These calculated values have been blurred a little, so none is exact

beta-Ga₂O₃, Be_Ga-Al_Ga complex | approximate HSE06 | pair binding energy for neutral defects (positive means attraction): 0.31 eV
zinc oxide (ZnO), V_O-Cl_O complex | approximate HSE06 | pair binding energy for EF at the CBM (positive means attraction): 0.35 eV
hafnium zirconium oxide (HfZrO₄) (Pc, No. 7), Ta_Hf-Al_Hf complex, an ordered alloy | approximate HSE06 | pair binding energy for (Al_Hf-Ta_Hf) (q = +1) from Al_Hf (q = 0) + Ta_Hf (q = +1) (positive means attraction): 0.09 eV
hexagonal BN, O_N-C_N complex | approximate HSE06 (remark: at or just beyond a band edge in HSE06) | (0/-) acceptor level above the valence band: 5.37 eV
zinc telluride (ZnTe), Hᵢ-Cl_Te complex | approximate HSE06 | (2+/0) transition level above the valence band: 0.79 eV
tungsten sulfide (WS₂) (P6₃/mmc, No. 194), interstitial vanadium diffusion, bulk 2H, 2+ charge state, unpaired electrons: 3 | approximate HSE06 (remark: r2SCAN's barrier changed by -0.15 eV from the smaller supercell to the larger, so it may not be converged in the cell's size) | (0 0 1) in-plane migration barrier: 1.03 eV
monoclinic HfO₂, Fᵢ-Y_Hf complex | approximate HSE06 (remark: the host may rearrange around Y_Hf–F_i(-1); Y_Hf–F_i can rearrange into a lower defect; the host may rearrange around F_i(0); F_i can rearrange into a lower defect) | pair binding energy for (Y_Hf-Fᵢ) (q = -1) from Y_Hf (q = -1) + Fᵢ (q = 0) (positive means attraction): 0.68 eV
alpha-quartz O₂Si (P3₂21, No. 154), Cuᵢ-Al_Si complex | approximate HSE06 | (+/0) donor level above the valence band: 3.05 eV
sapphire (Al₂O₃), V_O-Zn_Al complex | approximate HSE06 | (2+/+) double donor level above the valence band: 0.19 eV
zinc-blende AlAs (F-43m), Te on As's site next to Te on As's site | approximate HSE06 (remark: the host may rearrange around Te_As–Te_As(0)) | (2+/0) transition level above the valence band: 1.75 eV
hexagonal La₂O₃ (P3̄m1, No. 164), Hf_La-F_O complex | approximate HSE06 | pair binding energy for (F_O-Hf_La) (q = -2) from F_O (q = -1) + Hf_La (q = -1) (positive means attraction): 0.29 eV
gallium nitride (GaN), Li_Ga-B_Ga complex | approximate HSE06 | pair binding energy for neutral defects (positive means attraction): 0.4 eV